Machine-learning estimates, not calculations

Compound; Symmetry; System; Theory; Pairing energy (isolated defects minus complex) for (As(Zn)-Sn(Ga))•• from As(Zn)• + Sn(Ga)• [eV]
InGaZnO4; P2/m, No. 10; As–Sn defect pair (As(Zn)–Sn(Ga)), chemically ordered alloy; surrogate HSE06; -0.27